Estimates, from a fitted model

# ML-estimated forbidden gap [electron volts]; ML-estimated volume per atom [Å³/atom]
K0.953NbZn0.047O3 is 3.2, 12.99
BiSi is 0.74, 27.8
Gd₀.₇₅Eu₀.₂₅Fe₃B₄O₁₂ is 2.6, 9.92
CoSb₄O₁₁ is 2.3, 11.31
BaBiBrO₂ is 3.5, 22.8
Sr₂SiS₄ (P2₁/m) is 3.9, 24.4
K₆Hg₀.₈Cd₀.₂Se₄ is 2.2, 33.4
EuSiHgSe₄ is 2.2, 26.9
Eu₀.₉Sr₀.₁S (Fm-3m) is 1.8, 26.7
SiTiSe₄ is 0.9, 23.5
SbOsSe₀.₉S₀.₁ is 0.71, 19.52
Tb4Ge2S3O7 is 3.2, 15.24
Mg₀.₉₉Fe₀.₀₁Nb₃Ru₄O₁₂ is 1.0, 10.92
InP₀.₉Sb₀.₁ is 1.1, 26.2
Sr2MgS3 is 4.1, 24.1
IrPSe is 1.5, 16.23
GaZn₂InSe₀.₂₅O₄.₇₅ is 3.1, 12.30
HgK₂Ta₂O₇ is 3.5, 14.42
In₅As₃S₃ (Pmm2) is 1.2, 27.1
RbBa2SnO4Br is 3.9, 21.7
CrCO₄ (P2₁/c) is 2.2, 10.79
Tl₂Co₂SnS₄ is 1.0, 21.9
Sr₂HoNbO₆ is 3.9, 14.01
Pb0.72Sr0.28Se is 1.0, 29.2